These calculated values have been blurred a little, so none is exact.

For the E_bind for F_C[0] + Si_C[0] → (F_C-Si_C)[0] (positive if bound) for F on C's site next to Si on C's site in 4H-SiC (P63mc), the approximate r2SCAN value is 1.98 eV.
Applied to a sulfur divacancy (Va_S–Va_S) in zinc-blende ZnS, approximate r2SCAN gives the E_bind for Va_S[0] + Va_S[0] → (Va_S-Va_S)[0] (positive if bound) as 0.2 eV.
For reference, the approximate r2SCAN E_bind for Ga_Al[0] + Mg_Al[−] → (Ga_Al-Mg_Al)[−] (positive if bound) for Ga on Al's site next to Mg on Al's site in θ-Al2O3 (C2/m) is about 0.1 eV.
Result for the vacancy-H pair (Va_O–H_i) in theta-alumina (remark: the atom fills the vacancy), approximate HSE06 level, E_bind for Va_O[0] + H_i[+] → (Va_O-H_i)[+] (positive if bound): about 2.25 eV.
The entry for an oxygen divacancy (Va_O–Va_O) in zircon-type hafnium silicate records the approximate HSE06 E_bind for Va_O[2−] + Va_O[2−] → (Va_O-Va_O)[4−] (positive if bound) as about -0.35 eV.
The entry for the F-H pair (F_O–H_i) in zirconium silicate (ZrSiO4) (I4_1/amd, #141) records the approximate HSE06 E_bind for p-type limit, EF = Ev (positive if bound) as about -0.40 eV.
The approximate r2SCAN prediction for the E_bind for N_O[0] + N_O[+] → (N_O-N_O)[+] (positive if bound) of the N-N pair (N_O–N_O) in cubic yttrium oxide is 2.93 eV.
Approximate HSE06 | the N-O pair (N_Si–O_i) in c-silicon | E_bind for N_Si[+] + O_i[0] → (N_Si-O_i)[+] (positive if bound) | about 0.42 eV
With exchange and correlation described by approximate HSE06, the E_bind for P_Si[−] + H_i[−] → (P_Si-H_i)[2−] (positive if bound) for P on Si's site next to interstitial H in alpha-quartz SiO2 (P3221) (remark: the host may rearrange around P_Si–H_i(-2)) is 0.02 eV.
For the E_bind for B_Ga[0] + In_Ga[0] → (B_Ga-In_Ga)[0] (positive if bound) of the B-In pair (B_Ga–In_Ga) in α-gallium nitride, approximate HSE06 yields about 0.41 eV.
According to approximate HSE06, the E_bind for Ge_Y[−] + N_O[−] → (Ge_Y-N_O)[2−] (positive if bound) for the Ge-N pair (Ge_Y–N_O) in cubic yttrium oxide equals about 0.92 eV.
The table lists the approximate HSE06 E_bind for Ga_Zn[+] + Ga_Zn[+] → (Ga_Zn-Ga_Zn)[2+] (positive if bound) for the Ga-Ga pair (Ga_Zn–Ga_Zn) in IGZO (InGaZnO4) (P2/m, #10, ordered alloy phase) as about -0.35 eV.
Approximate HSE06 | the Sb-Si pair (Sb_Ge–Si_Ge) in tetragonal germanium dioxide | E_bind for p-type limit, EF = Ev (positive if bound) | 0.23 eV
In approximate r2SCAN, the E_bind for Fe_Ga[0] + Zn_Ga[0] → (Fe_Ga-Zn_Ga)[0] (positive if bound) associated with the Fe-Zn pair (Fe_Ga–Zn_Ga) in β-gallium oxide (C2/m, #12) is about 0.9 eV.
The predicted E_bind for Hf_Al[0] + Va_N[−] → (Hf_Al-Va_N)[−] (positive if bound) for the Hf-vacancy pair (Hf_Al–Va_N) in wurtzite aluminum nitride, using approximate PBE0, is 3.22 eV.
